Rough figures, taken from calculations and perturbed at random

4H-SiC in P63mc, F_C substitution beside an Al_Si substitution by approximate HSE06 → binding energy for Al_Si(-1) + F_C(+1) → Al_Si–F_C(0) 1.37 eV
silicon, complex of B substituting for Si and Sb replacing a Si atom by approximate HSE06 → binding energy evaluated at mid-gap 0.73 eV
polar orthorhombic HfO2, Ti replacing a Hf atom beside Mg replacing a Hf atom by approximate HSE06 (remark: the host may rearrange around Mg_Hf–Ti_Hf(0); the host may rearrange around Mg_Hf(0)) → binding energy associated with Mg_Hf(0) + Ti_Hf(0) → Mg_Hf–Ti_Hf(0) 0.56 eV